- MoCdPb6O10 (110) (C2221), from the bulk band edges: ML-hybrid DFT (HSE06) E_vac − E_VBM 5.6 eV
- AlTl–ZrO2 interface, with 4.5 interfacial O atoms per nm²: ML-DFT (r2SCAN) (remark: a learned potential made the glass; this method failed a lab check) Φ_m,eff 3.7 eV